These calculated values have been blurred a little, so none is exact.

According to approximate r2SCAN, the vacancy formation energy E_f for Ga migration by the vacancy mechanism in Ag (Fm-3m, fcc, on Ag's site, paired with a vacancy of Ag) equals 0.94 eV.
For Bi2Te2S on PdS2, the CBO (top layer relative to the bottom layer) expected from approximate r²SCAN+rVV10 with HSE06 band edges is about -1.0 eV.
Approximate r2SCAN | vacancy-mediated Si diffusion on the Ga sublattice in gallium antimonide (GaSb) (charge state -2) | 3D migration barrier | about 2.07 eV
Within approximate HSE06 with spin–orbit coupling, the VBO (first layer relative to the second layer) for InAsP (P fraction 0.875)/In0.6875Al0.3125As0.75P0.25 on a (001) InP substrate comes to about -0.14 eV.
Q: What is the approximate r2SCAN grain boundary segregation energy per defect for the Cu Σ11(113) GB in a 5× cell co-doped with C (interstitial site 1 plus loose substitutional site) and S (tight substitutional site)? A: about -0.39 eV.
Using approximate r²SCAN (Ansatz, on VASP's structure), we find that the energy of segregation from the bulk for B for Si in plane 1 (site 3, with 4 Ti and 2 Si as neighbours) at a contact of amorphous Ti0.50Si0.50 on Si, sample 7 is about -0.1 eV.
The barrier to migration in the [0 0 1] direction obtained with approximate HSE06 for Mg_i diffusion in orthorhombic Si2N2O (charge state +2) is about 0.06 eV.
Applied to a Mg substitutional on Si paired with a Sc substitutional on Si (Mg_Si–Sc_Si) in 4H-SiC, approximate HSE06 gives the (-3/-2) CTL above the VBM as about 2.05 eV.
Here the energy of segregation from the bulk for substitutional P on Si site 4 of plane 2, with 4 Si nearest neighbors, in sample 2 of an amorphous Pt0.50Si0.50 contact to Si is given by approximate HSE06 with spin–orbit coupling as -1.04 eV.
For a N substitutional on O paired with a Sc substitutional on Mg (N_O–Sc_Mg) in magnesium oxide (MgO), approximate HSE06 gives the (+1/+2) CTL above the VBM as 0.29 eV.
Using approximate PBE0, we find that the complex binding energy for Mg_Hf^{×} + N_O^{•••} -> (Mg_Hf-N_O)^{•••} (positive = bound) for a Mg substitutional on Hf paired with a N substitutional on O (Mg_Hf–N_O) in polar orthorhombic HfO2 (Pca2_1) (remark: the host may rearrange around Mg_Hf(0)) is about 3.20 eV.
For reference, the approximate r2SCAN upper-bound migration barrier for 3D percolation for Li_i diffusion in corundum Al2O3 (charge state +1) is 2.48 eV.
Approximate r²SCAN+rVV10 predicts the W_sep for the B1 HoAs(100)/cubic FeNi3(100) interface to be about 2.78 J/m2.
For reference, the approximate HSE06 complex binding energy for neutral defects (positive = bound) for Al on Ga's site next to Ge on Ga's site in beta-Ga2O3 (C2/m) is about -0.11 eV.
In the case of a Ti substitutional on Ga paired with a Zr substitutional on Ga (Ti_Ga–Zr_Ga) in beta-Ga2O3 (C2/m), the complex binding energy for Ti_Ga^{•} + Zr_Ga^{•} -> (Ti_Ga-Zr_Ga)^{••} (positive = bound) from approximate HSE06 is -0.93 eV.
Our approximate r²SCAN+rVV10 with HSE06 band edges estimate of the CBO (film relative to the substrate) for tetragonal Bi2OS2(001) grown on hexagonal CuScO2(11-20) is about -2.96 eV.
Within the approximate r²SCAN+rVV10 with HSE06 band edges approximation, the CBO (film relative to the substrate) for I4mm Pb2ZrTiO6(100) [perovskite (110)] on Fd-3m Si(100) takes the value 0.34 eV.
